Properties predicted by machine learning for possibly hypothetical materials (not calculations).

Nb₂NH (101̄7) (R3̄m) / ML-r2SCAN / surface energy: 1.8 J/m²
ZrW4 (C2/m), (100) surface / ML-r2SCAN / surface energy: 3.3 J/m²
Cs3NaSn4P4 (P63mc), (21-30) surface / ML-r2SCAN / surface energy: 0.4 J/m²
Au (011) (C2/c) / ML-r2SCAN / surface energy: 0.9 J/m²
Ba₃Ag₂Al₄ (001) (C2/m) / ML-r2SCAN / surface energy: 0.5 J/m²
Sc4GeTe3 (Cmmm), (221) surface / ML-r2SCAN / surface energy: 0.5 J/m²
ZnPd₃O₄ (210) (Pm3̄n) / ML-r2SCAN / surface energy: 1.3 J/m²
TmTe₂ (100) (Pnnm) / ML-r2SCAN+rVV10 / surface energy: 0.6 J/m²
SrAlF₅ (012) (P2₁2₁2₁) / ML-r2SCAN / surface energy: 0.6 J/m²
Hg3Cd2Te5 (P3m1), (0001) surface / ML-r2SCAN+rVV10 / surface energy: 0.2 J/m²
Be₂InGa₄Ge₅N₁₁ (121) (Imma) / ML-r2SCAN / surface energy: 1.2 J/m²
Ge2SiAs3 (C2/m), (010) surface / ML-r2SCAN+rVV10 / surface energy: 0.8 J/m²